Machine-learning estimates, not calculations

* Fm-3m HoS(100) on I4/m Ti5Se4(110): surrogate r2SCAN+rVV10 W_sep 1 J/m2
* SrMg (110) (Pm-3m)/NbTe2 (20-1) (C2/m) junction: surrogate r2SCAN+rVV10 W_sep 1.4 J/m2
* TaSi2 (10-10) (P6422)/HfSiS (001) (P4/nmm) junction: surrogate r2SCAN+rVV10 W_sep 1.5 J/m2
* P6/mmm YSi2(10-10) on Fm-3m TiN(100): surrogate r2SCAN+rVV10 W_sep 1.3 J/m2
* Na (100) (Im-3m)/NaH (100) (Fm-3m) junction: surrogate r2SCAN+rVV10 (remark: this method failed a lab check: work of separation) W_sep 0.2 J/m2
* Ru (0001) on top of W-terminated W2B (001): surrogate r2SCAN+rVV10 (remark: this method has passed no lab check, and failed one on pairs that react) W_sep 6.2 J/m2
* ZrB2 (0001) (P6/mmm)/Si (100) (Fd-3m) junction: surrogate r2SCAN+rVV10 (remark: this method failed a lab check: work of separation) W_sep 3.9 J/m2
* Sc5Si3 (0001) (P63/mcm)/BaMg2Sb2 (0001) (P-3m1) junction: surrogate r2SCAN+rVV10 (remark: this method failed a lab check: work of separation) W_sep 2.2 J/m2